Rh2Ga5 (space group C2/c) | ML-r²SCAN | mean interband ε2 from 800 to 2500 nm 30.4
Cs2S5 (space group P4/mmm) | ML-r²SCAN | hole polaron mass 5.3 m_e